Estimates for ideal, clean interfaces

With ML-estimated r²SCAN+rVV10, we obtain for the Re (0001)–N-terminated Ta2N (0001) interface (remark: this method has passed no lab check, and failed one on pairs that react) a work of separation of 3.6 J/m².

Calculations on Ta (110)/Nd2O2Se (0001) with ML-estimated r²SCAN+rVV10 (remark: this method failed a lab check: work of separation) yield a work of separation of 2 J/m².

Calculations on Hf2S (10-12)/NbP (001) with ML-estimated r²SCAN+rVV10 yield a work of separation of 4.5 J/m².

Calculations on Pm-3m YMg(110) on R-3c Ga2O3(01-12) with ML-estimated r²SCAN+rVV10 (remark: this method failed a lab check: work of separation) yield a work of separation of 2.7 J/m².

Calculations on BaNb7O9 (001)/TiRu (110) with ML-estimated r²SCAN+rVV10 yield a work of separation of 2.2 J/m².

Calculations on P63/mcm Y5Si3(10-10) on P63/mmc Re(10-11) with ML-estimated r²SCAN+rVV10 yield a work of separation of 4.5 J/m².

Calculations on TiSb2 (110)/BaGeO3 (001) with ML-estimated r²SCAN+rVV10 (remark: this method failed a lab check: work of separation) yield a work of separation of 0.6 J/m².

With ML-estimated r²SCAN+rVV10, we obtain for Cu3Sn (100)/ScSb (100) a work of separation of 1.3 J/m².

With ML-estimated r²SCAN+rVV10, we obtain for YCu5 (10-10)/Ti5Al2C3 (0001) a work of separation of 3.6 J/m².

With ML-estimated r²SCAN+rVV10, we obtain for Ti5Si3 (10-11)/CaF2 (110) (remark: this method failed a lab check: work of separation) a work of separation of 1.1 J/m².

Calculations on NdB3O6 (10-1)/NaLuS2 (10-14) with ML-estimated r²SCAN+rVV10 yield a work of separation of 0.7 J/m².

Calculations on P42/mnm FeF2(001) on P4/nmm PrOCl(001) with ML-estimated r²SCAN+rVV10 yield a work of separation of 0.6 J/m².

Calculations on the Co (0001)–Si-terminated Mo3Si (110) interface with ML-estimated r²SCAN+rVV10 (remark: this method has passed no lab check, and failed one on pairs that react) yield a work of separation of 3.9 J/m².

With ML-estimated r²SCAN+rVV10, we obtain for Pt3Ge2 (001)/V (110) a work of separation of 4.2 J/m².

With ML-estimated r²SCAN+rVV10, we obtain for Fm-3m Ni(111) on Pmmn TaNi3(010) a work of separation of 4.6 J/m².

Calculations on ZrMo2 (110)/Nb3Au (100) with ML-estimated r²SCAN+rVV10 yield a work of separation of 4.6 J/m².

With ML-estimated r²SCAN+rVV10, we obtain for TmAu (111)/Cu3Al (100) a work of separation of 2.6 J/m².

With ML-estimated r²SCAN+rVV10, we obtain for RuB2 (100)/TbHg (110) a work of separation of 2.9 J/m².

With ML-estimated r²SCAN+rVV10, we obtain for NbAu2 (11-20)/Ni3N (0001) a work of separation of 4.2 J/m².

With ML-estimated r²SCAN+rVV10, we obtain for MoC (11-20)/Ba2PbO4 (110) (remark: this method failed a lab check: work of separation) a work of separation of 2.9 J/m².

With ML-estimated r²SCAN+rVV10, we obtain for Ti5Si4 (100)/Zn (0001) a work of separation of 2.5 J/m².

With ML-estimated r²SCAN+rVV10, we obtain for TiIr3 (100)/Y2BiO2 (001) a work of separation of 3.8 J/m².

With ML-estimated r²SCAN+rVV10, we obtain for Cmcm CaSO4(001) on Immm CsS(011) a work of separation of 0.3 J/m².

Calculations on Se (10-10)/SrMg2Bi2 (0001) with ML-estimated r²SCAN+rVV10 yield a work of separation of 0.6 J/m².

With ML-estimated r²SCAN+rVV10, we obtain for Sn2S3 (101)/CsO (010) a work of separation of 0.3 J/m².

With ML-estimated r²SCAN+rVV10, we obtain for NaScO2 (10-14)/GaP (110) a work of separation of 0.5 J/m².

Calculations on NiAs (10-11)/BeS (111)A with ML-estimated r²SCAN+rVV10 (remark: this method failed a lab check: work of separation) yield a work of separation of 1.2 J/m².

Calculations on Hf3Si2 (100)/NaTmS2 (10-14) with ML-estimated r²SCAN+rVV10 (remark: this method failed a lab check: work of separation) yield a work of separation of 1.7 J/m².

With ML-estimated r²SCAN+rVV10, we obtain for AlP (110)/Gd3NbO7 (100) a work of separation of 1.5 J/m².

Calculations on Al (111)/LiOH (001) with ML-estimated r²SCAN+rVV10 (remark: this method failed a lab check: work of separation) yield a work of separation of 0.2 J/m².

Calculations on hexagonal La (0001)/PbTe (110) with ML-estimated r²SCAN+rVV10 (remark: this method failed a lab check: work of separation) yield a work of separation of 1.6 J/m².

With ML-estimated r²SCAN+rVV10, we obtain for NbSe2 (0001)/BiTi8O7 (010) a work of separation of 1.3 J/m².